A fitted model's guesses (not first-principles results).

With ML-r2SCAN+rVV10, we obtain for cubic LuS(100) on tetragonal Nb4N5(001) an interfacial contact potential of -0.6 eV.
With ML-HSE06 + SOC, we obtain for the Al0.5Ga0.5As0.4375Sb0.5625/In0.375Al0.375Ga0.25As heterojunction, (001) orientation, at the in-plane lattice constant of GaAs an estimated band gap of In0.375Al0.375Ga0.25As of 1.4 eV.
With ML-r2SCAN+U, we obtain for Ba2NiIn2O6 (space group C2/m) an elastic constant C13 of 64 GPa.
Calculations on PuOF (space group P4/nmm) with ML-r2SCAN+U yield a magnetization M of 0.48 μ_B/atom.